At the ML-r2SCAN level, amorphous iron-magnesium (85 at.% Fe and 15 at.% Mg) (remark: a learned potential made the glass) shows an average bond length of 2.646 Å.

At the ML-r2SCAN+rVV10 level, melt-quenched amorphous Al17.9Zn9.2W6.1Ga5O61.8 (remark: a learned potential made the glass) shows an average bond length of 1.859 Å.

According to ML-r2SCAN+rVV10, melt-quenched amorphous Al17.6Si11.6Ta6O64.7 (remark: a learned potential made the glass) has an average bond length of 1.773 Å.

According to ML-r2SCAN+rVV10, melt-quenched amorphous Hf29.6Lu10.4O30N30 (remark: a learned potential made the glass) has an average bond length of 2.169 Å.

At the ML-r2SCAN level, amorphous titanium-zirconium (56 at.% Ti and 44 at.% Zr) (remark: a learned potential made the glass) shows an average bond length of 3.032 Å.

According to ML-r2SCAN, amorphous Co86B8Al6 (remark: a learned potential made the glass) has an average bond length of 2.470 Å.

According to ML-r2SCAN+rVV10, amorphous Hf89Sc11 oxynitride with 24% N (remark: a learned potential made the glass) has an average bond length of 2.121 Å.

According to ML-r2SCAN+rVV10, melt-quenched amorphous gallium-germanium-selenium-sulfur (23 at.% Ga, 6 at.% Ge, 36 at.% Se and 35 at.% S) (remark: a learned potential made the glass) has an average bond length of 2.328 Å.

At the ML-r2SCAN level, amorphous calcium-titanium-lanthanum-boron (77 at.% Ca, 17 at.% Ti, 3 at.% La and 3 at.% B) (remark: a learned potential made the glass) shows an average bond length of 3.571 Å.

At the ML-r2SCAN level, melt-quenched amorphous tungsten-zinc-nitrogen (83 at.% W, 7 at.% Zn and 10 at.% N) (remark: a learned potential made the glass) shows an average bond length of 2.812 Å.

At the ML-r2SCAN+rVV10 level, amorphous Zr40Zn33Ge27 oxide (remark: a learned potential made the glass) shows an average bond length of 2.017 Å.

At the ML-r2SCAN+rVV10 level, melt-quenched amorphous germanium-silicon-antimony-tellurium (4 at.% Ge, 16 at.% Si, 39 at.% Sb and 41 at.% Te) (remark: a learned potential made the glass) shows an average bond length of 2.733 Å.

According to ML-r2SCAN+rVV10, amorphous Ni94Ti6 oxide (remark: a learned potential made the glass) has an average bond length of 2.066 Å.

At the ML-r2SCAN+rVV10 level, melt-quenched amorphous Nb19.6In5.9W4.2O70.3 (remark: a learned potential made the glass) shows an average bond length of 1.987 Å.

At the ML-r2SCAN+rVV10 level, amorphous Ge2Si4Te84S10 (remark: a learned potential made the glass) shows an average bond length of 2.723 Å.

According to ML-r2SCAN+rVV10, amorphous Al42Si36Ni22 oxide (remark: a learned potential made the glass) has an average bond length of 1.779 Å.

At the ML-r2SCAN+rVV10 level, melt-quenched amorphous germanium-silicon-antimony-tellurium (24 at.% Ge, 14 at.% Si, 5 at.% Sb and 57 at.% Te) (remark: a learned potential made the glass) shows an average bond length of 2.647 Å.

According to ML-r2SCAN+rVV10, melt-quenched amorphous Si26.9Zr12.1O26.8N34.1 (remark: a learned potential made the glass) has an average bond length of 1.890 Å.

According to ML-r2SCAN+rVV10, melt-quenched amorphous Ga21.5Sn11.7In4.5O62.3 (remark: a learned potential made the glass) has an average bond length of 1.991 Å.

According to ML-r2SCAN+rVV10, melt-quenched amorphous Hf24.3Si5.6P3O67.2 (remark: a learned potential made the glass) has an average bond length of 2.008 Å.

At the ML-r2SCAN+rVV10 level, amorphous Zn52W24In24 oxide (remark: a learned potential made the glass) shows an average bond length of 1.997 Å.

According to ML-r2SCAN+rVV10, melt-quenched amorphous germanium-arsenic-tellurium-selenium (37 at.% Ge, 13 at.% As, 21 at.% Te and 29 at.% Se) (remark: a learned potential made the glass) has an average bond length of 2.517 Å.

At the ML-r2SCAN+rVV10 level, melt-quenched amorphous Hf12.3Si12Al10.9O64.9 (remark: a learned potential made the glass) shows an average bond length of 1.886 Å.

At the ML-r2SCAN+rVV10 level, amorphous Hf81Si19 oxynitride with 47% N (remark: a learned potential made the glass) shows an average bond length of 2.077 Å.